Values estimated by a neural network for materials that may not exist

ML-r2SCAN+rVV10 run on Ge0.54Ta0.46O2.23 glass (remark: a learned potential made the glass) finished: tensile modulus = 70 GPa
ML-r2SCAN on a learned potential's paths run on Ca4MgO5 (I4), Mg migration by the vacancy mechanism, charge: 2, path: the easiest finished: E_m = 2.3 eV
ML-DFT (r2SCAN) run on ThSiO4 (I41/a) (remark: without LO-TO splitting) finished: highest-frequency Γ mode without LO–TO splitting = 893 cm^-1
ML-DFT (r2SCAN) run on Hf (P63/mmc), dilute Cu solute finished: heat of solution ΔH_sol from the pure element = 0.7 eV
ML-DFT (r2SCAN) run on Y2ZnSiSe3Te (No. 33), T/K = 300 finished: κ_L (isotopically pure) = 1.7 W/mK
ML-r2SCAN+rVV10 run on cubic CaF2 (110)/cubic ZnS (111)A (remark: this method failed a lab check) finished: work of separation = 0.7 J/m^2
ML-DFT (r2SCAN) run on Pd3Hg (Cmmm) finished: free-carrier plasma frequency = 5.4 eV
ML-r2SCAN with HSE06 band edges run on CuAl3As2Se2 (No. 115), N atom occupying a Se lattice site (N_Se) (remark: further charges may be stable) finished: acceptor ionization energy (0/-) = 0.5 eV
ML-r2SCANh run on Cu8SnMg16CdIn6S32 (No. 16) finished: estimated VBM–CBM gap = 1.9 eV
ML-DFT (r2SCAN) run on Sc2TiO5 (Pnma), (100) surface, from the bulk band edges finished: ionisation energy = 7.0 eV
ML-r2SCAN+rVV10 run on two-layer NbIrTe3 (remark: this method failed a lab check) finished: work of separation = 0.37 J/m^2
ML-DFT (r2SCAN) run on a-SiO2/a-HfO2 interface with Nd–V oxide interlayer (cation ratio 75:25) (remark: a learned potential made the glass; this method failed a lab check; the HfO2 is largely crystalline) finished: threshold voltage shift = -0.44 V
ML-r2SCAN+rVV10 run on B0.52Nb0.28Zr0.2O1.88 glass (remark: a learned potential made the glass) finished: tensile modulus = 64 GPa
ML-DFT (r2SCAN) run on La6NiAl2 (P-62m) finished: estimated VBM–CBM gap = 0.0 eV
ML-r2SCAN+rVV10 run on Bi (R-3m), dilute Mg solute finished: heat of solution ΔH_sol from the pure element = 0.4 eV
ML-r2SCAN+rVV10 run on amorphous Mo49Zr33Lu11Ti7 oxide (remark: a learned potential made the glass) finished: energy of formation from the elements = -2.9 eV atom⁻¹
ML-r2SCAN+rVV10 run on (11-20)-oriented ordered Mg0.5Zn0.5S surface (No. 160) finished: ionisation energy = 6.5 eV
ML-hybrid DFT (HSE06) run on Y2Si2O7 (C2/m), Pm on Y's site (remark: further charges may be stable; 4f levels left out) finished: acceptor ionization energy (0/-) = 6.2 eV
ML-HSE06 with spin–orbit coupling run on interface of GaSb0.375P0.625 with AlSb0.125P0.875, coherently strained to (001)-oriented GaAs (remark: this method failed a lab check) finished: VBO (GaP0.625Sb0.375 relative to AlP0.875Sb0.125) = 0.8 eV
ML-hybrid DFT (HSE06) run on GaY2Te4 (No. 122) finished: estimated VBM–CBM gap = 0.0 eV
ML-r2SCAN with HSE06 band edges run on InBi/AlP (001) metal-semiconductor junction (remark: this method failed a lab check) finished: Schottky barrier to the conduction band = 0.9 eV
ML-DFT (r2SCAN) run on Ti4InN2 (Fdd2) finished: ρ(300 K) = 55 μΩ-cm
ML-DFT (r2SCAN) run on (110)-oriented Ba3Pb9Bi4F12 surface (No. 47) finished: surface energy per unit area = 0.3 J/m^2
ML-hybrid DFT (HSE06) run on ordered RbTe0.5Se0.5 (No. 59), N atom occupying a Se lattice site (N_Se) (remark: further charges may be stable) finished: transition level ε(+/0) measured from the VBM = 0.7 eV
ML-r2SCAN+rVV10 run on cubic ZrN (100)/orthorhombic SrHfO3 (010) (remark: this method failed a lab check) finished: work of separation = 2.4 J/m^2
ML-r2SCAN, quasi-harmonic to first order run on Ta4FeAl (No. 130) finished: r2SCAN-calculated average linear thermal expansivity at T = 300 K = 6 ppm/°C
ML-r2SCAN with HSE06 band edges run on Zr5Pb3/AlGaAs2 (001) metal-semiconductor junction (remark: this method failed a lab check) finished: Schottky barrier to the conduction band = 0.7 eV
ML-RPBE run on (010)-oriented InCrO2 surface (No. 13) finished: E_ad of O using RPBE = 0.8 eV
ML-r2SCAN+U run on SrCaMnVO8 (P42/mnm), at 300 K finished: κ_L (isotopically pure) = 1.8 W/mK
ML-DFT (r2SCAN) run on ordered Mg2Ga0.5Al0.5 (No. 38) finished: ρ(300 K) = 9 μΩ-cm
ML-DFT (r2SCAN) run on Na0.82Sr0.1P0.08O0.71 glass (remark: a learned potential made the glass) finished: static relative permittivity = 9
ML-r2SCAN+rVV10 run on Si0.74H0.26 glass (2.229 g/cc) (remark: a learned potential made the glass) finished: tensile modulus = 95 GPa